Estimated by a model fitted to DFT

According to surrogate r2SCAN+rVV10, PtSi (101) on Na (110) has a work of separation of 1.7 J/m². At the surrogate r2SCAN+rVV10 level, Sr2SnS4 (010) on Cs2ZrCl6 (110) shows a work of separation of 0.3 J/m². According to surrogate r2SCAN+rVV10, Fm-3m Cu(110) on P6/mmm ZrB2(11-20) has a work of separation of 3.8 J/m². According to surrogate r2SCAN+rVV10, I4/mmm Pt2Si(101) on Pnma PbBr2(001) (remark: this method failed a lab check: work of separation) has a work of separation of 0.7 J/m². According to surrogate r2SCAN+rVV10, NbSi2 (0001) (C40 type) covered by Au (001) (remark: this method has passed no lab check, and failed one on pairs that react) has a work of separation of 2.9 J/m². According to surrogate r2SCAN+rVV10, SrF2 (110) on PtP2 (110) has a work of separation of 0.5 J/m². According to surrogate r2SCAN+rVV10, W5Si3 (101) on TaIr3 (111) has a work of separation of 5.2 J/m². At the surrogate r2SCAN+rVV10 level, AuSn (10-11) on TiAlN2 (001) [rock salt (100)] shows a work of separation of 1.6 J/m². According to surrogate r2SCAN+rVV10, NaCl (110) on Au2O3 (110) has a work of separation of 1.2 J/m². According to surrogate r2SCAN+rVV10, ScSi (111) on Mo3Si (110) has a work of separation of 3.4 J/m². At the surrogate r2SCAN+rVV10 level, ZrC (100) on NbSb2 (10-1) shows a work of separation of 1.3 J/m². According to surrogate r2SCAN+rVV10, Ni3C (01-12) on Fe (110) has a work of separation of 4.2 J/m². At the surrogate r2SCAN+rVV10 level, TaS2 (0001) on CaI2 (0001) (remark: this method failed a lab check: work of separation) shows a work of separation of 0.2 J/m². According to surrogate r2SCAN+rVV10, PdGe (101) on CoSn (10-10) has a work of separation of 2.7 J/m². According to surrogate r2SCAN+rVV10, MoSi2 (110) on MoB (001) has a work of separation of 4.2 J/m². According to surrogate r2SCAN+rVV10, PtTe (0001) on Ni3S2 (10-11) has a work of separation of 0.8 J/m². At the surrogate r2SCAN+rVV10 level, P4/mmm CuAu(101) on Pm-3m BaNbO3(100) shows a work of separation of 1.7 J/m². At the surrogate r2SCAN+rVV10 level, Fm-3m NbN(100) on P-3m1 MgCl2(0001) (remark: this method failed a lab check: work of separation) shows a work of separation of 0.4 J/m². At the surrogate r2SCAN+rVV10 level, B-terminated MgB2 (10−14) (aluminium diboride type) covered by Zr (0001) (remark: this method has passed no lab check, and failed one on pairs that react) shows a work of separation of 3.5 J/m². According to surrogate r2SCAN+rVV10, Al (111) on LaMg (110) has a work of separation of 2.1 J/m². According to surrogate r2SCAN+rVV10, Rb2Se (111) on SiO2 (101) [P41212] has a work of separation of 1.5 J/m². According to surrogate r2SCAN+rVV10, C2/m In2Si2O7(110) on I-42d ZnCN2(110) has a work of separation of 1 J/m². At the surrogate r2SCAN+rVV10 level, TiRu (100) on Cu3TaTe4 (100) (remark: this method failed a lab check: work of separation) shows a work of separation of 2 J/m². At the surrogate r2SCAN+rVV10 level, AuSn (10-11) on LaMg2 (100) shows a work of separation of 2.7 J/m². According to surrogate r2SCAN+rVV10, Cmcm YGe3(010) on Pm-3m ScRh3(100) has a work of separation of 5.5 J/m². At the surrogate r2SCAN+rVV10 level, InTe (100) on tetragonal MoO2 (001) shows a work of separation of 0.9 J/m². According to surrogate r2SCAN+rVV10, TeO2 (110) on Ho2O2Se (0001) has a work of separation of 0.8 J/m². At the surrogate r2SCAN+rVV10 level, MoO2 (−101) (tugarinovite type) covered by Hf (0001) (remark: this method has passed no lab check, and failed one on pairs that react) shows a work of separation of 4 J/m². At the surrogate r2SCAN+rVV10 level, Pd (111) on NbTe4 (111) shows a work of separation of 2.1 J/m². At the surrogate r2SCAN+rVV10 level, P63/mcm Hf5Ge3(10-10) on P63/mmc LiO(10-10) (remark: this method failed a lab check: work of separation) shows a work of separation of 5.6 J/m². At the surrogate r2SCAN+rVV10 level, Ru (10-10) on LiGa (100) shows a work of separation of 3.1 J/m². According to surrogate r2SCAN+rVV10, P42/mnm MnF2(100) on F-43m CuCl(110) has a work of separation of 0.3 J/m².